Estimates, from a fitted model

Columns: ML-estimated band gap energy [electron volts]; ML-estimated bulk modulus [GPa]; ML-estimated formation enthalpy [eV/atom]; ML-estimated mean atomic volume [Å³]; ML-estimated θ_D [K]
KFe₂LaBr₂O₃ is 2.6, 43, -2.15, 19.19, 250
Rb2SiB4O9 is 6.9, 52, -2.75, 12.85, 460
Cs₃Bi₁.₂₈Sb₀.₇₂Br₉ is 2.4, 14, -1.33, 38.5, 120
Ga₀.₆Al₁.₄Ru is 0.35, 180, -0.64, 13.95, 500
EuCdSnS₄ is 2.2, 44, -1.17, 25.2, 220
LaCsCdSe3 is 2.7, 22, -1.59, 33.3, 150
Ho4Sn3O12 is 4.9, 190, -3.03, 12.66, 460
Cr6CuSi3Se7S6 is 1.4, 60, -0.72, 19.59, 280